ML-r2SCAN meta-GGA gives the a-SiO2/a-HfO2 heterostructure with a ternary oxide interlayer of 75 cation% Tb and 25 cation% Na (remark: a learned potential made the glass; this method failed a lab check; the HfO2 is largely crystalline) a threshold shift of -0.82 V. ML-r2SCAN meta-GGA gives the (10-14) surface of Sr2Cu3Sb in R-3m a work function of 2.6 eV. ML-RPBE gives Y2Ni4Ge3P (113) in P4mm an adsorption energy of C by RPBE of 2.8 eV. ML-r2SCAN with HSE06 band edges gives a Na substitutional on Li (NaLi) in Li6NBr3 in Ibca (in the growth that favours it most) (remark: further charges may be stable) a formation energy with Fermi level in mid gap of 0.6 eV.